compound, method, areal energy density of the interface [J/m^2]
SrVO3/diamond(111) stack, ML-r²SCAN, 2.41
VSb2/Ge(001) stack, ML-r²SCAN, 0.81
"Rh2P/Si(110) stack, with Au segregated at the interface", ML-r²SCAN, 0.23
Lu5Si3/AlGaN2(10-10) stack, ML-r²SCAN, -0.07
Ti5Sn3/AlAs(110) stack, ML-r²SCAN, 0.40
Hf3Rh5/InGaP2(001) stack, ML-r²SCAN, 0.51
ZrSi2/BP(110) stack, ML-r²SCAN, 1.24
MoN/InP(001) stack, ML-r²SCAN, -2.30
Sc2Pt/CdTe(110) stack, ML-r²SCAN, -0.19
PtGa2/β-Ga2O3(010) stack, ML-r²SCAN, 1.38
Cr/β-Ga2O3(100) stack, ML-r²SCAN, 1.27
Lu3Si5 on CdZnTe2(110), ML-r²SCAN, 0.10
NiSi/GaN(0001) stack, ML-r²SCAN, 1.32
LaIr5/Ga2AsSb(110) stack, ML-r²SCAN, -0.55
CuZn/InGaP2(001) stack, ML-r²SCAN, 0.79
ScGa2/Si(001) stack, ML-r²SCAN, 0.73
TiFe/CdZnTe2(110) stack, ML-r²SCAN, 1.03
ZrGe2/ZnSe(001) stack, ML-r²SCAN, -0.24
YGa/AlN(10-10) stack, ML-r²SCAN, 1.51
V3Pt/GaP(110) stack, ML-r²SCAN, 0.81
PdH on diamond(111), ML-r²SCAN, 3.01
TaB/InAlAs2(110) stack, ML-r²SCAN, 2.00
IrSi/c-BN(001) stack, ML-r²SCAN, 4.03
Ga/ZnO(10-10) stack, ML-r²SCAN, 0.52
HfPd3 on β-Ga2O3(010), ML-r²SCAN, 1.05
HfGe2/Si(110) stack, ML-r²SCAN, 0.73
ScAg/Ge(110) stack, ML-r²SCAN, -0.97
Ag3Sn/Ge(110) stack, ML-r²SCAN, 0.68
PdH on AlAs(001), ML-r²SCAN, -0.25
Pt3Si/GaAs(110) stack, ML-r²SCAN, 0.46
HfZn2/β-Ga2O3(100) stack, ML-r²SCAN, -1.89
Pd on diamond(001), ML-r²SCAN, 3.70